Surrogate-model predictions

## tetragonal CuAl2(101)/tetragonal TiAl3(101) stack
ML-estimated r2SCAN+rVV10 results
interface separation energy: 2.94 J/m2

## cubic Ge(110)/orthorhombic AgCuS(010) stack
ML-estimated r2SCAN+rVV10 results
interface separation energy: 1.3 J/m2

## β′-TaRu(101)/layered LiNbO2(0001) stack
ML-estimated r2SCAN+rVV10 results
remark: this method failed a lab check: work of separation
interface separation energy: 0.96 J/m2

## rhombohedral CuRhO2(01-12)/matlockite-type PbBrF(001) stack
ML-estimated r2SCAN+rVV10 results
interface separation energy: 0.57 J/m2

## P-4m2 AlInP2(112) [zincblende (110)] on Pm-3m KMgF3(100)
ML-estimated r2SCAN+rVV10 results
interface separation energy: 0.61 J/m2

## LaGaO3(120)–Pd(001) interface
ML-estimated r2SCAN+rVV10 results
remark: this method failed a lab check: a work of adhesion's change between two substrates
work of interfacial separation per unit area: 1.42 J/m2

## Sr(111) on Mo-ended MoB2(0001) (rhombohedral MoB2 structure)
ML-estimated r2SCAN+rVV10 results
remark: this method has passed no lab check, and failed one on pairs that react
work of interfacial separation per unit area: 2.06 J/m2

## Pm-3m FeNi3(110) on Fm-3m Rb2PtCl6(110)
ML-estimated r2SCAN+rVV10 results
remark: this method failed a lab check: work of separation
interface separation energy: 0.94 J/m2

## monoclinic TaAs2(10-1)/MAX-phase Zr2InN(0001) stack
ML-estimated r2SCAN+rVV10 results
interface separation energy: 3.24 J/m2

## hexagonal BN(0001)/trigonal CaCd2As2(0001) stack
ML-estimated r2SCAN+rVV10 results
interface separation energy: 0.34 J/m2

## cubic RbBr(100)/hexagonal InGaO3(0001) stack
ML-estimated r2SCAN+rVV10 results
interface separation energy: 0.25 J/m2

## tetragonal VNi3(001)/tetragonal Sr2TiO4(001) stack
ML-estimated r2SCAN+rVV10 results
remark: this method failed a lab check: work of separation
interface separation energy: 1.64 J/m2

## CsCl-type TbZn(110)/C49 ZrSi2(001) stack
ML-estimated r2SCAN+rVV10 results
interface separation energy: 2.6 J/m2

## orthorhombic PtSi(101)/hexagonal WB2(0001) stack
ML-estimated r2SCAN+rVV10 results
interface separation energy: 4.32 J/m2

## bcc Na(111)/hexagonal AgCoO2(0001) stack
ML-estimated r2SCAN+rVV10 results
remark: this method failed a lab check: work of separation
interface separation energy: 3.02 J/m2

## cubic YH2(111)/monoclinic NbAs2(001) stack
ML-estimated r2SCAN+rVV10 results
interface separation energy: 2.27 J/m2

## hexagonal Ti(10-10)/cubic RuAl(110) stack
ML-estimated r2SCAN+rVV10 results
interface separation energy: 4.56 J/m2

## tetragonal WSi2(001)/α-BaCu2S2(001) stack
ML-estimated r2SCAN+rVV10 results
remark: this method failed a lab check: work of separation
interface separation energy: 2.3 J/m2

## trigonal Ti2O(0001)/rutile RuO2(100) stack
ML-estimated r2SCAN+rVV10 results
interface separation energy: 6.98 J/m2

## hexagonal WC(10-10)/tetragonal BaS3(100) stack
ML-estimated r2SCAN+rVV10 results
remark: this method failed a lab check: work of separation
interface separation energy: 1.19 J/m2

## orthorhombic YGe(010)/trigonal SiO2(10-10) stack
ML-estimated r2SCAN+rVV10 results
remark: this method failed a lab check: work of separation
interface separation energy: 2.74 J/m2

## orthorhombic ScGe2(021)/tetragonal ScPO4(110) stack
ML-estimated r2SCAN+rVV10 results
remark: this method failed a lab check: work of separation
interface separation energy: 0.65 J/m2

## bcc Ta(110)/orthorhombic In4Te3(010) stack
ML-estimated r2SCAN+rVV10 results
remark: this method failed a lab check: work of separation
interface separation energy: 1.17 J/m2

## Pm-3m ScAl3(110) on R-3m RbTmS2(0001)
ML-estimated r2SCAN+rVV10 results
remark: this method failed a lab check: work of separation
interface separation energy: 0.28 J/m2

## orthorhombic SrHfO3(010)/orthorhombic BaTiO3(100) stack
ML-estimated r2SCAN+rVV10 results
interface separation energy: 3.13 J/m2

## Pnma TiSi(001) on P6/mmm ZrB2(0001)
ML-estimated r2SCAN+rVV10 results
interface separation energy: 3.74 J/m2

## ferroelectric orthorhombic ZrO2(100)/anti-Ruddlesden-Popper Ca4P2O(001) stack
ML-estimated r2SCAN+rVV10 results
interface separation energy: 1 J/m2

## Pnnm PtGe2(101) on Fm-3m CaS(100)
ML-estimated r2SCAN+rVV10 results
remark: this method failed a lab check: work of separation
interface separation energy: 0.74 J/m2

## cubic TbHg(100)/rhombohedral PdCoO2(0001) stack
ML-estimated r2SCAN+rVV10 results
interface separation energy: 5.34 J/m2

## Cmc21 Cs2Se3(110) on P-3m1 CaZn2P2(0001)
ML-estimated r2SCAN+rVV10 results
interface separation energy: 0.43 J/m2

## cubic LaPb3(100)/cubic LaSn3(111) stack
ML-estimated r2SCAN+rVV10 results
interface separation energy: 1.36 J/m2

## Pm-3m SrZrO3(110) on Fm-3m SnF3(100)
ML-estimated r2SCAN+rVV10 results
interface separation energy: 1.34 J/m2